Surrogate-model predictions

[estimated HSE06] MgO in Fm-3m, substitutional Re on the Mg site complexed with a vacancy on the O sublattice: binding energy Eb for neutral defects (> 0 is attractive) = 0.87 eV
[surrogate HSE06] InGaZnO4 in P2/m, Sb on Ga's site next to interstitial Co, an ordered alloy: binding energy Eb for Fermi level in the middle of the gap (> 0 is attractive) = -1.21 eV
[ML-predicted HSE06] 4H-CSi, substitutional As on the C site complexed with an O interstitial defect: binding energy Eb for neutral defects (> 0 is attractive) = -0.02 eV
[ML-HSE06] wurtzite AlN in P63mc, P on Al's site next to Si on N's site: binding energy Eb for P_Al^2+ + Si_N^0 → (P_Al-Si_N)^2+ (> 0 is attractive) = 1.37 eV